Within ML-r2SCAN meta-GGA, a neutral O vacancy in NaSbO3 (Cmcm) (O-rich) is found to have an E_f of 3.57 eV.